README: all listed values are machine-learned estimates of what the stated method would give and should not be cited as calculations or measurements. Some random noise has been added.

Note that the surrogate DFT-HSE06 interstitial-to-cluster binding energy for a complex of one vacancy and two N on adjoining lattice sites in Si (silicon) after capturing one Hf atom in an interstitial position (remark: all defects neutral) is about 3.85 eV.
For a system consisting of the As3V complex in α-Ge after capturing an extra W atom between lattice sites, the surrogate DFT-HSE06 interstitial detachment energy (cost of moving the added interstitial far from the cluster, all species neutral) is 2.60 eV.
We consider the F-Nb pair (F_i–Nb_Si) in diamond cubic silicon (Fd-3m), for which the surrogate DFT-HSE06 complex binding energy for neutral defects (energy released on pairing) is about 1.7 eV.
For the total binding energy of the Ge4V cluster in diamond cubic Si (Fd-3m) (remark: all defects neutral), surrogate DFT-HSE06 yields 2.01 eV.
Estimated complex binding energy for neutral defects (energy released on pairing) for the Cr–Cr complex (CrGe–CrGe) in diamond-cubic germanium (surrogate DFT-HSE06): 2.3 eV.
At the surrogate DFT-HSE06 level, the pair binding energy (neutral pair from neutral constituents, energy cost of separating the pair) for interstitial Zr complexed with a substitutional Ca atom (Zrᵢ–Ca_Si) in diamond cubic elemental silicon is 2.7 eV.
